MgTa2Ir3Sb3 (Cc), arsenic substituting for antimony, at the chemical potential limit most favorable to the defect by ML-r2SCAN with HSE06 band edges (remark: further charges may be stable) → formation energy E_f of the defect with charge 0 for a Fermi level at the top of the valence band 0.40 eV
MgP2 (P43212), arsenic substituting for phosphorus, at the chemical potential limit most favorable to the defect by ML-r2SCAN with HSE06 band edges (remark: further charges may be stable) → formation energy E_f of the defect with charge 0 for a Fermi level at the top of the valence band 0.11 eV
tetragonal lithium metaborate, hydrogen at an interstitial site, at the chemical potential limit most favorable to the defect by ML-r2SCAN with HSE06 band edges (remark: further charges may be stable) → formation energy E_f of the defect with charge 0 for a Fermi level at the top of the valence band 4.35 eV
NaPbB5O9 (P21/c), thallium substituting for lead, at the chemical potential limit most favorable to the defect by ML-r2SCAN with HSE06 band edges (remark: further charges may be stable) → formation energy E_f of the defect with charge 0 for a Fermi level at the top of the valence band 1.12 eV
MgHg2Se3 (Imm2), lanthanum substituting for mercury, at the chemical potential limit most favorable to the defect by ML-r2SCAN+rVV10 with HSE06 band edges (remark: further charges may be stable) → formation energy E_f of the defect with charge 0 for a Fermi level at the top of the valence band 1.42 eV
YZn8Co15S32 (Pm), Mg on Y's site, in the growth that favours it most by ML-r2SCAN with HSE06 band edges (remark: further charges may be stable) → formation energy E_f of the defect with charge 0 for a Fermi level at the top of the valence band 1.14 eV
Zn2TeS (Cm), carbon substituting for sulfur, at the chemical potential limit most favorable to the defect by ML-r2SCAN with HSE06 band edges (remark: further charges may be stable) → formation energy E_f of the defect with charge 0 for a Fermi level at the top of the valence band 3.77 eV
RbLi4NbSn2Se9 (P6/m), missing lithium atom, at the chemical potential limit most favorable to the defect by ML-r2SCAN+rVV10 with HSE06 band edges (remark: further charges may be stable) → formation energy E_f of the defect with charge 0 for a Fermi level at the top of the valence band 1.10 eV